Machine-learning estimates (not calculations)

Compound, Functional, VBO (film relative to the substrate) [eV]
TlF(001) (Pbcm)/AlSb(110) (F-43m) heterojunction, ML-r²SCAN+rVV10 with HSE06 band edges, -2.59
Cm ScAl3N4(010) [wurtzite (11-20)] on I-42m Cu2CdSnS4(001), ML-r²SCAN+rVV10 with HSE06 band edges, -1.02